Estimates for ideal, clean interfaces

P4/mbm V3B2(201) on a P-4m2 InGaP2(112) [zincblende (110)] substrate | ML-predicted r2SCAN+rVV10 (remark: this method failed a lab check: work of separation) | work of separation: 2.6 J/m²
R-3m As(0001) on Pnma ZrGe(110) | ML-predicted r2SCAN+rVV10 | work of separation: 1 J/m²
Pm-3m YbIn(100) on a F-43m ZrCoBi(100) substrate | ML-predicted r2SCAN+rVV10 (remark: this method failed a lab check: work of separation) | work of separation: 2.1 J/m²
Pm-3n Mo3Si(100) on a Fm-3m Cs2TeBr6(100) substrate | ML-predicted r2SCAN+rVV10 (remark: this method failed a lab check: work of separation) | work of separation: 0.6 J/m²
Ba(110)/Sn-ended Zr2SnC(0001) stack | ML-predicted r2SCAN+rVV10 (remark: this method has passed no lab check, and failed one on pairs that react) | work of separation: 2.1 J/m²
P63/mmc Nb4AlC3(0001) on a Pmn21 Cu2ZnSiS4(010) substrate | ML-predicted r2SCAN+rVV10 (remark: this method failed a lab check: work of separation) | work of separation: 1.9 J/m²
Im-3m V(110) on a Pnma NiGe(001) substrate | ML-predicted r2SCAN+rVV10 | work of separation: 3.8 J/m²
Pa-3 RuS2(100) on an I-42m Cu2WS4(001) substrate | ML-predicted r2SCAN+rVV10 | work of separation: 0.8 J/m²